ML-r2SCAN+U predicts that NaTlNi2S2O8F2 (P-1) (T = 300 K) has a κL (isotopically pure) of 0.95 W/m·K.